Ag2RhBa5O (Cmc21) was studied in ML-r²SCAN, where its Drude plasma energy ħΩ_p equals 1.6 eV.
Within ML-r²SCAN, Ca12InNi3Pd3 (Im-3) is found to have a predicted band gap of 0.0 eV.
Within ML-DD-RSH-CAM, Na on Ca's site in Ca3HfZr2N6 (C2/m) (remark: further charges may be stable) is found to have a (0/-) CTL above the VBM of 0.0 eV.
SrPd4As (Cmmm) was studied in ML-r²SCAN, where its Drude plasma energy ħΩ_p equals 4.3 eV.
Within ML-RPBE, SnIr2Y2(101) surface (Immm) is found to have an energy of nitrogen adsorption with the revised Perdew–Burke–Ernzerhof (RPBE) functional of -0.6 eV.
amorphous Si78Al22 oxynitride with 20% N was studied in ML-r2SCAN+rVV10 (remark: a learned potential made the glass), where its dens. equals 2.6 g/cm^3.
Within ML-r²SCAN, amorphous In61Al18Mg14Sn7 oxide (remark: a learned potential made the glass) is found to have an ε_s of 14.
Pb(100) (Fm-3m) on a SiS2(010) (Ibam) substrate, fit 4 was studied in ML-r2SCAN+rVV10 (remark: this method failed a lab check), where its work of separation per unit area equals 0.2 J m⁻².
SrMg2SnN (P4/mmm) was studied in ML-r2SCAN+rVV10, where its Drude plasma energy ħΩ_p equals 3.6 eV.
Within ML-r²SCAN, MoNi3 on an O-terminated diamond(100) substrate is found to have a specific interfacial energy of -0.8 J m⁻².
Within ML-r²SCAN, Al7TlTe16O44 (P1) is found to have a predicted band gap of 2.6 eV.
F vacancy in LaSF (P63/mmc) was studied in ML-r2SCAN with HSE06 band edges (remark: further charges may be stable), where its (+/0) CTL above the VBM equals 3.1 eV.
Within ML-r2SCAN+rVV10, amorphous tantalum hafnium oxynitride (Ta0.57Hf0.43O1.339N0.63) (remark: a learned potential made the glass) is found to have a dens. of 9.3 g/cm^3.
Within ML-r2SCAN with HSE06's shift, a-Te0.58In0.23As0.19 (remark: a learned potential made the glass; this method failed a lab check) is found to have a predicted Tauc gap of 0.8 eV.
Within ML-r2SCAN+rVV10 with HSE06 band edges, Hf(0001) bonded to ZnTiO3(0001) (ilmenite type) is found to have an electron injection barrier of 0.7 eV.
ZrMgP2(110) surface (I-4) was studied in ML-r²SCAN, where its surface energy σ equals 0.8 J m⁻².
Pd3NiBa (P21/m) was studied in ML-r²SCAN, where its Drude plasma energy ħΩ_p equals 2.5 eV.
Au5Mg6Ge (Immm) was studied in ML-r²SCAN, where its Drude plasma energy ħΩ_p equals 6.9 eV.
Within ML-r2SCAN+U+rVV10, Sn3Sr3O8 (C2/m) is found to have a bulk modulus K of 115 GPa.
Within ML-r2SCAN+rVV10, ZrTe(10-10) (P-6m2) on a MoSe2(0001) (P63/mmc) substrate (remark: this method failed a lab check) is found to have a work of separation per unit area of 0.3 J m⁻².
P63/mmc YSF(0001) on P21/c NdPO4(001) was studied in ML-r2SCAN+rVV10 with HSE06 band edges (remark: 4f levels left out), where its valence band step from NdPO4 to YSF equals 1.9 eV.
Within ML-HSE, Ca5YGe3 (Imm2) is found to have a predicted band gap of 0.0 eV.
Within ML-r2SCANh, BeMg3O4 (Cm) (remark: without LO-TO splitting) is found to have a highest-frequency Γ mode without LO–TO splitting of 728 1/cm.
MoLiAs2O7 (P21) was studied in ML-r2SCAN+U, where its shear modulus μ equals 29 GPa.
Within ML-r²SCAN, the LaSr–a-ZrO2 interface (remark: a learned potential made the glass) is found to have a work of separation with slabs frozen at the interface geometry of 3.4 J m⁻².
Within ML-r²SCAN, amorphous SiO2/HfO2 with an oxide layer of 75% Sn and 25% Ra (remark: a learned potential made the glass; this method failed a lab check; the HfO2 is largely crystalline) is found to have a ΔVt of -0.42 V.
a-Ge0.55Se0.45 was studied in ML-r2SCAN+rVV10 (remark: a learned potential made the glass), where its formation energy E_f equals -0.1 eV atom⁻¹.
SrB4O7 (Pmn21) was studied in ML-r2SCAN+rVV10, where its predicted band gap equals 7.5 eV.
K0.5Na0.5Ta0.5Sb0.5O3/YScO3, pseudomorphic on SrTiO3(001) was studied in an ML model of a dielectric-dependent hybrid + spin-orbit coupling (remark: this method failed a lab check), where its conduction band step from K0.5Na0.5Ta0.5Sb0.5O3 to YScO3 equals 1.9 eV.
Al8Hf3Sc(11-20) surface (R3m) was studied in ML-r²SCAN, where its E_vac − E_F equals 4.3 eV.
Within ML-r²SCAN, a-Te0.61Sc0.39 (remark: a learned potential made the glass) is found to have an ε_s of 21.
Within ML-r²SCAN, a neutral vacant selenium site in IrNiSe3 (Aea2) (μ_Se at the Se-rich limit) is found to have a formation energy of 2.1 eV.